Surrogate-model predictions

tetragonal CoPt (100)/hexagonal AlN (10-10) by ML-r2SCAN+rVV10 (remark: this method failed a lab check: work of separation) => work per unit area to separate the interface into two free surfaces 2.14 J m⁻²
cubic CoAl (110)/orthorhombic LaScO3 (100) by ML-r2SCAN+rVV10 (remark: this method failed a lab check: work of separation) => work per unit area to separate the interface into two free surfaces 1.41 J m⁻²
tetragonal BaO2 (001)/tetragonal Ba4As2O (001) by ML-r2SCAN+rVV10 => work per unit area to separate the interface into two free surfaces 0.66 J m⁻²
orthorhombic CoB (001)/trigonal Ta2N (0001) by ML-r2SCAN+rVV10 => work per unit area to separate the interface into two free surfaces 6.89 J m⁻²
orthorhombic YSi (001)/hexagonal Zn (0001) by ML-r2SCAN+rVV10 => work per unit area to separate the interface into two free surfaces 1.69 J m⁻²
cubic Co2MnGa (110)/hexagonal InGaO3 (11-20) by ML-r2SCAN+rVV10 (remark: this method failed a lab check: work of separation) => work per unit area to separate the interface into two free surfaces 2.08 J m⁻²
P4/mmm CoPt(101) on P63/mmc LiO(0001) by ML-r2SCAN+rVV10 (remark: this method failed a lab check: work of separation) => work per unit area to separate the interface into two free surfaces 0.96 J m⁻²
cubic TiN (100)/cubic HoTe (100) by ML-r2SCAN+rVV10 => work per unit area to separate the interface into two free surfaces 1.12 J m⁻²
SiC (110) [F-43m]/rhombohedral InGaZnO4 (11-20) by ML-r2SCAN+rVV10 => work per unit area to separate the interface into two free surfaces 3.49 J m⁻²
hexagonal Be (0001)/monoclinic NbSe3 (10-1) by ML-r2SCAN+rVV10 => work per unit area to separate the interface into two free surfaces 0.36 J m⁻²
orthorhombic Ti6Ge5 (011)/tetragonal VNi3 (112) by ML-r2SCAN+rVV10 => work per unit area to separate the interface into two free surfaces 3.84 J m⁻²
monoclinic TaAs2 (20-1)/rhombohedral SrNiF6 (11-20) by ML-r2SCAN+rVV10 (remark: this method failed a lab check: work of separation) => work per unit area to separate the interface into two free surfaces 1.31 J m⁻²